Note: every value here is a machine-learned estimate of the named method's result; none was calculated or measured. Some random noise has been added.

With ML-DFT (r2SCAN), the dopant segregation energy (positive if the dopant prefers the semiconductor interior to every interface site) for Mg on the Si sublattice at the boundary between silicon (110) and a film of cobalt monosilicide (remark: an idealized interface) is -2.7 eV.
Estimated association energy (neutral pair from neutral constituents, positive = bound) for Si on As's site next to interstitial B in cubic BAs (F-43m) (ML-hybrid DFT (HSE06)): about 1.7 eV.
The ML-hybrid DFT (HSE06) pairing energy (> 0 is attractive) for neutral pair from neutral constituents for the Fe(i)–Ag(i) pair in zinc-blende SiGe (#216, atomically ordered alloy) is about 0.4 eV.
Here the relaxed separation energy per unit area for the gold (001)/CrB-type tantalum monoboride (101) interface after the addition of a sheet density of 3.8e14 F atoms per cm² (remark: not checked against measurements) is given by ML-DFT (r2SCAN) as 1.6 J/m².
According to ML-DFT (r2SCAN), the segregation energy (minimum dopant energy over interface sites minus its energy within the semiconductor) for the S interstitial at the buried interface of a-HfTiO4-covered silicon (001) (remark: an idealized interface; a learned potential made the glass) equals -2.1 eV.
We consider a complex of Nb in an interstitial position and a Bi substitutional on Ge (Nb_i–Bi_Ge) in rutile germanium(IV) oxide (P4_2/mnm), for which the ML-hybrid DFT (HSE06) pairing energy (neutral defects, energy cost of separating the pair) is about 0.6 eV.
